Formula  Symmetry  Case  Functional  Remark  Result
NiO2  P-3m1  Cl on O's site  an ML model of the study of a defect (r2SCAN+rVV10, against HSE06's band edges)  further charges may be stable  defect formation energy for a midgap Fermi level, minimized over the allowed atomic chemical potentials 2.31 eV
PtTl4I6 (1 1 1) surface  P4/mnc, no. 128  -  ML-r2SCAN+rVV10  -  surface formation energy 0.24 J/m^2
TaNi2Ga/Si(111) stack  -  -  ML-DFT-r2SCAN  -  interface energy per unit area 0.19 J/m^2
Mg5In4Zn  P4/mmm  -  ML-DFT-r2SCAN  -  rigidity modulus 16.2 GPa